Every entry in this file is a machine-learned estimate of what the listed functional would return, not a calculated or measured result. Some random noise has been added.

Density functional theory with surrogate r2SCAN+rVV10 puts the work of separation after relaxation for the NiAl(110)/bixbyite-type Sc2O3(110) stack with an amount of Mg equivalent to 0.42 ML between the layers (remark: this method failed a lab check: a work of adhesion's change between two substrates) at about 1.8 J/m2.
Within surrogate HSE06, the pair dissociation energy (energy needed to split the neutral pair into isolated neutral defects) for the Fe_i defect next to a single Zr atom replacing Ge in SiGe comes to 1.87 eV.
According to surrogate HSE06, the binding energy (energy released when two neutral defects form a neutral pair) for Ti substituting for Ge in the first coordination shell of interstitial Ru in quartz-type GeO2 equals 1.0 eV.
For one C atom in place of a host Si atom at the junction of CuAl and Si(001) (remark: an idealized interface), the segregation energy (energy change on moving the dopant from inside the semiconductor to its most stable interface site) expected from surrogate r2SCAN is -0.3 eV.
The surrogate r2SCAN data give the work of separation after relaxation for the Sn(100)-on-fluorite-type CeO2(111) interface carrying 7.9e14 Cr atoms per square centimetre (remark: not checked against measurements) as 1.5 J/m².
For the nearest-neighbour pair of an extra Li atom between lattice sites and vanadium on the Ca sublattice in fluorite CaF2, we find the surrogate HSE06 binding energy (separated minus paired, all defects neutral) to be 1.33 eV.
The entry for a vacancy with two C and two B on neighbouring lattice sites in Si (Fd-3m) records the surrogate HSE06 total neutral-cluster binding energy as about 2.60 eV.
Surrogate r2SCAN predicts the interfacial segregation energy (energy at the preferred interface site, taking the semiconductor interior as zero) for a single Ga atom replacing Si at an interface site in the Ni/SiGe(110) stack (remark: an idealized interface) to be -0.2 eV.
Within the surrogate HSE06 approximation, the attachment energy (one extra neutral interstitial joining a neutral cluster, positive if bound) for a monovacancy with one Si substituted in its first shell in germanium with S at an interstitial site attached takes the value 3.6 eV.
In the surrogate r2SCAN+rVV10 description of a layer of Au(111) on a substrate of monoclinic tungsten trioxide-type WO3(001) with 8.3 atoms/nm² of F sandwiched between them (remark: this method failed a lab check: a work of adhesion's change between two substrates), the relaxed separation work is about 0.65 J/m².
The surrogate HSE06 number for the defect binding energy (pair and separate parts all uncharged, positive means bound) of the first-neighbour pair formed by an interstitial Ti atom and W on the Si sublattice in silicon is 2.09 eV.
For Bi on the Sc sublattice directly beside interstitial Ti in Sc2O3, the neutral-pair binding energy (positive when the pair is more stable than its separate neutral parts) at the surrogate HSE06 level of theory is 1.2 eV.
For the TiAl(101)-on-Al-ended 211 MAX-type Ti2AlN(0001) interface carrying an amount of Zr equivalent to 0.93 ML (remark: this method has passed no lab check, and failed one on pairs that react), the relaxed interfacial work of separation expected from surrogate r2SCAN+rVV10 is 3.5 J/m².
Surrogate r2SCAN segregation energy for an extra F atom between lattice sites at the interface of SiGe(001) with an overlayer of ZrSi2 (remark: an idealized interface): -1.1 eV.
